Machine-learning estimates, not calculations

With surrogate r2SCAN+rVV10, we obtain for Si₂CN₄(100) (Aea2) covered by Ca₄As₂O(001) (I4/mmm) a work of separation (WoS) of 1.4 J/m².

With surrogate r2SCAN+rVV10, we obtain for BaMoO₄(001) (I4₁/a) covered by In₂S₃(001) (I4₁/amd) a work of separation (WoS) of 0.6 J/m².

Calculations on the Re(0001)–C40-type TaSi₂(101̄1) interface with surrogate r2SCAN+rVV10 (remark: this method has passed no lab check, and failed one on pairs that react) yield an interfacial cleavage energy of 4.2 J/m².

Calculations on P6/mmm TaB2(10-11) on Cmcm ZrTe5(010) with surrogate r2SCAN+rVV10 yield a work of separation (WoS) of 0.5 J/m².

With surrogate r2SCAN+rVV10, we obtain for ZnGeAs₂(100) (I4̄2d) covered by Sr₃Sn₂O₇(100) (Cmcm) a work of separation (WoS) of 1 J/m².

With surrogate r2SCAN+rVV10, we obtain for Bi₂Te₂Se(0001) (R3̄m) covered by Bi₂GeTe₄(0001) (R3̄m) a work of separation (WoS) of 0.3 J/m².

Calculations on VIr₃(100) (Pm3̄m) covered by PtSn(101̄0) (P6₃/mmc) with surrogate r2SCAN+rVV10 yield a work of separation (WoS) of 3.2 J/m².

With surrogate r2SCAN+rVV10, we obtain for P63/mmc PtSb(10-10) on P-62m SrP(10-10) (remark: this method failed a lab check: work of separation) a work of separation (WoS) of 1.2 J/m².

With surrogate r2SCAN+rVV10, we obtain for Sc₂S₃(001) (Fddd) covered by SnSe(100) (Pnma) a work of separation (WoS) of 0.5 J/m².

Calculations on ThO₂(110) (Fm3̄m) covered by BaMoO₃(100) (Pm3̄m) with surrogate r2SCAN+rVV10 (remark: this method failed a lab check: work of separation) yield a work of separation (WoS) of 1.7 J/m².

With surrogate r2SCAN+rVV10, we obtain for Pm-3m HoMg(100) on F-43m ZnS(110) (remark: this method failed a lab check: work of separation) a work of separation (WoS) of 2.1 J/m².

Calculations on Immm V3B4(110) on I41/amd Mo2N(001) with surrogate r2SCAN+rVV10 yield a work of separation (WoS) of 4.5 J/m².

Calculations on Bi₂Se₃(0001) (R3̄m) covered by Ta₄N₅(100) (I4/m) with surrogate r2SCAN+rVV10 (remark: this method failed a lab check: work of separation) yield a work of separation (WoS) of 1.6 J/m².

Calculations on AlGaN₂(010) (Pmc2₁) [wurtzite (10-10)] covered by Li₂ZrF₆(101̄0) (P3̄1m) with surrogate r2SCAN+rVV10 yield a work of separation (WoS) of 1 J/m².

With surrogate r2SCAN+rVV10, we obtain for Fm-3m Rb2Te(111) on Pnnm CaCl2(010) a work of separation (WoS) of 0.2 J/m².

With surrogate r2SCAN+rVV10, we obtain for MgB₂(0001) (P6/mmm) covered by Mo₂C(010) (Pbcn) a work of separation (WoS) of 5.3 J/m².